Crystal & Symmetry & System & Method & Remark & Result \\
\hline
HfCO₄ & P2/c & hydrogen interstitial defect & an ML model of the study of a defect (r²SCAN, against HSE06's band edges, with one trapped carrier's self-interaction removed) & further charges may be stable & defect's formation energy in mid-gap, under the growth that favours it 1.50 eV \\
Ba₄Sb₂Te & I-42d & fluorine-on-tellurium substitution, growth conditions most conducive to defect formation & ML-r²SCAN with HSE06 band edges & further charges may be stable & formation energy with Fermi level in mid gap 0.70 eV \\
tin oxide (Sn₂O₃) & R-3 & fluorine interstitial defect & an ML model of the study of a defect (r²SCAN+rVV10, against HSE06's band edges) & further charges may be stable & defect's formation energy in mid-gap, under the growth that favours it 0.62 eV \\
zinc aluminum telluride (ZnAl₂Te₄) & P-42m & ruthenium-on-zinc substitution & an ML model of the study of a defect (r²SCAN+rVV10, against HSE06's band edges, with one trapped carrier's self-interaction removed) & further charges may be stable & defect's formation energy in mid-gap, under the growth that favours it 1.66 eV \\
sodium holmium cadmium telluride (NaHoCdTe₃) & R3c & cadmium-on-sodium antisite, growth conditions most conducive to defect formation & ML-r²SCAN+rVV10 with HSE06 band edges & further charges may be stable & formation energy with Fermi level in mid gap 0.55 eV \\
barium strontium oxide (Ba₂SrO₃) & Immm & potassium-on-barium substitution, growth conditions most conducive to defect formation & ML-r²SCAN with HSE06 band edges & further charges may be stable & formation energy with Fermi level in mid gap -0.81 eV \\
SrTeO₄ & Pbcn & fluorine-on-oxygen substitution, growth conditions most conducive to defect formation & ML-r²SCAN with HSE06 band edges & further charges may be stable & formation energy with Fermi level in mid gap 0.53 eV \\
CdZnSi₂Sb₄ & I-4 & cerium-on-cadmium substitution, growth conditions most conducive to defect formation & ML-r²SCAN with HSE06 band edges & further charges may be stable & formation energy with Fermi level in mid gap 2.45 eV \\
CsNa2Sb & Pmmn & interstitial Sb, in the growth that favours it most & ML-r²SCAN+rVV10 with HSE06 band edges & further charges may be stable & formation energy with Fermi level in mid gap 1.44 eV \\
scandium vanadium bismuth oxide (Sc₃V₂Bi₃O₁₄) & P-1 & interstitial vanadium, growth conditions most conducive to defect formation & ML-r²SCAN with HSE06 band edges & further charges may be stable & formation energy with Fermi level in mid gap 1.23 eV \\
Cd₄TeSe₃ & R3m & hydrogen interstitial defect, growth conditions most conducive to defect formation & ML-r²SCAN+rVV10 with HSE06 band edges & further charges may be stable & formation energy with Fermi level in mid gap 1.61 eV \\
CdP2 & Pna21 & Cd vacancy, in the growth that favours it most & ML-r²SCAN with HSE06 band edges & further charges may be stable & formation energy with Fermi level in mid gap 1.59 eV \\